# Surrogate-model predictions for materials that may not exist (not simulated directly)

We ran ML-r2SCAN with HSE06 band edges on the Sn_Ge defect in hexagonal Ge [#194] (remark: further charges may be stable) and found that its (0/-1) level relative to the valence band maximum is 0.74 eV.
We ran ML-r2SCAN with HSE06 band edges on the Al_Mn defect in tetragonal SnMnCu2S4 [#121] (remark: further charges may be stable) and found that its (0/-1) level relative to the valence band maximum is 1.33 eV.
We ran ML-r2SCAN with HSE06 band edges on the Mg_Ga defect in tetragonal GaAgGeS4 [#82] (remark: further charges may be stable) and found that its (0/-1) level relative to the valence band maximum is 0.53 eV.
We ran ML-r2SCAN with HSE06 band edges on the As_S defect in orthorhombic S8O [#29] (remark: further charges may be stable) and found that its (0/-1) level relative to the valence band maximum is 1.68 eV.
We ran ML-DD-RSH-CAM on At on O's site in Ba3O2At2 [C2/m] (remark: further charges may be stable) and found that its (0/-1) level relative to the valence band maximum is 4.25 eV.
We ran ML-HSE06 on Ga on Ge's site in GeS2 [P42/nmc] (remark: further charges may be stable) and found that its (0/-1) level relative to the valence band maximum is 0.55 eV.
When the V_F defect in triclinic AuHgF5 [#2] is calculated with ML-DD-RSH-CAM (remark: further charges may be stable), the (0/-1) level relative to the valence band maximum is 5.09 eV.
When Al on Si's site in BeSiAsP [Cc] is calculated with ML-DD-RSH-CAM (remark: further charges may be stable), the (0/-1) level relative to the valence band maximum is 0.04 eV.
When the Ga_Ge defect in trigonal Cu2SrGeS4 [#152] is calculated with ML-r2SCAN+rVV10 with HSE06 band edges (remark: further charges may be stable), the (0/-1) level relative to the valence band maximum is 0.16 eV.
We ran ML-r2SCAN with HSE06 band edges on the V_O defect in rhombohedral Mo5O12 [#167] (remark: further charges may be stable) and found that its (0/-1) level relative to the valence band maximum is 2.27 eV.
We ran ML-HSE06 on the Li_Zn defect in triclinic GaZn2LiSe4 [#2] (remark: further charges may be stable) and found that its (0/-1) level relative to the valence band maximum is 0.28 eV.
When the V_Bi defect in orthorhombic GeBi2O5 [#63] is calculated with ML-HSE06 (remark: further charges may be stable), the (0/-1) level relative to the valence band maximum is 0.92 eV.
We ran ML-r2SCAN with HSE06 band edges on the Be_Al defect in orthorhombic AlAgO2 (remark: further charges may be stable) and found that its (0/-1) level relative to the valence band maximum is 1.40 eV.
When the N_O defect in trigonal MgNi2O3 [#144] is calculated with ML-HSE06 (remark: further charges may be stable), the (0/-1) level relative to the valence band maximum is 1.51 eV.
When the W_Ta defect in orthorhombic TaAlO4 [#60] is calculated with ML-r2SCAN with HSE06 band edges (remark: further charges may be stable), the (0/-1) level relative to the valence band maximum is 4.05 eV.
When the In_Sn defect in cubic SnNiHf [#216] is calculated with ML-r2SCAN with HSE06 band edges (remark: further charges may be stable), the (0/-1) level relative to the valence band maximum is 0.02 eV.
When the Se_Br defect in orthorhombic Cu3P4S3Br3 [#62] is calculated with ML-r2SCAN with HSE06 band edges (remark: further charges may be stable), the (0/-1) level relative to the valence band maximum is 1.32 eV.
When Cd on Si's site in SiO2 [P3221] is calculated with ML-r2SCAN (remark: further charges may be stable), the (0/-1) level relative to the valence band maximum is 2.46 eV.
When O on Se's site in Cu8SiSe6 [Pmn21] is calculated with ML-HSE06 (remark: further charges may be stable), the (0/-1) level relative to the valence band maximum is 1.30 eV.
We ran ML-r2SCAN with HSE06 band edges on the Ge_Sb defect in monoclinic BiSbO4 [#15] (remark: further charges may be stable) and found that its (0/-1) level relative to the valence band maximum is 1.02 eV.
We ran ML-HSE06 on the N_S defect in monoclinic NbS3 [#14] (remark: further charges may be stable) and found that its (0/-1) level relative to the valence band maximum is 0.93 eV.
We ran ML-r2SCAN+rVV10 with HSE06 band edges on the V_Cd defect in trigonal ScCd4KTe6 [#164] (remark: further charges may be stable) and found that its (0/-1) level relative to the valence band maximum is 0.22 eV.
We ran ML-HSE06 on Mg on Al's site in Li3AlF6 [Pna21] (remark: further charges may be stable) and found that its (0/-1) level relative to the valence band maximum is 1.87 eV.
We ran ML-HSE06 on the Zr_Si defect in cubic TiSiO4 [#216] (remark: further charges may be stable) and found that its (0/-1) level relative to the valence band maximum is 5.79 eV.